Note: every value here is a machine-learned estimate of the named method's result; none was calculated or measured. Some random noise has been added.

For zinc-blende CdTe containing Si on the Cd sublattice and the O_i defect as nearest neighbours, ML-HSE06 gives the neutral complex binding energy as 2.9 eV.
The complex binding energy (sum of the two neutral formation energies minus that of the neutral pair) for a defect pair in Hf0.5Zr0.5O2 in hafnia's polar orthorhombic form, with Hf and Zr in alternate (001) planes with an interstitial Li atom next to Br at a site normally held by O, according to ML-HSE06, is about 0.10 eV.
For the Ca-on-Cu substitution adjacent to vanadium substituting for Cu in Cu2O (Pn-3m), the ML-HSE06 neutral-pair binding energy (positive when the pair is more stable than its separate neutral parts) is 1.2 eV.
The table lists the ML-HSE06 neutral-state binding energy for the first-neighbour pair formed by a single H atom replacing S and Mn at a site normally held by Mo in bulk 2H-MoS2 as 1.0 eV.
According to ML-HSE06, the binding energy for the Sr_Ga substitutional defect adjacent to a single Se atom replacing P in zinc-blende GaP (remark: all defects neutral) equals 2.6 eV.
ML-HSE06 predicts the complex binding energy (sum of the two neutral formation energies minus that of the neutral pair) for Hf at an interstitial site as a nearest neighbour of an extra Cu atom between lattice sites in InGaAs2 to be about 0.4 eV.
For a defect pair in monolayer WS2 with an extra W atom on the monolayer next to the Bi_S substitutional defect, we find the ML-HSE06 neutral complex binding energy to be 1.5 eV.
The ML-HSE06 value of the defect-defect binding energy for a pair of adjacent defects in monolayer MoTe2 comprising the Li_Te substitutional defect and Y substituting for Te (remark: all defects neutral) is 0.9 eV.
Within ML-HSE06, the pairwise binding energy for Zn substituting for Al next to the S_O substitutional defect in rhombohedral LaAlO3 (remark: all defects neutral) comes to about 0.9 eV.
For the binding energy (drop in energy from two distant neutral defects to one neutral pair) of one Si atom in place of a host S atom immediately neighbouring an interstitial Mn atom in bulk 2H-WS2, ML-HSE06 yields about 2.3 eV.
Method: ML-HSE06; property: defect-pair binding energy (all species neutral, positive for attraction); structure: the defect formed when a vacancy on the W sublattice captures an extra Na atom between lattice sites in WSe2 (P63/mmc); value: 1.4 eV.
Modelling a defect pair in crystalline InGaZnO4, with Ga and Zn ordered in rows with a single Nb interstitial next to Al at a site normally held by Zn with ML-HSE06, one finds that the association energy (energy released on pairing, with all species neutral) is 0.0 eV.
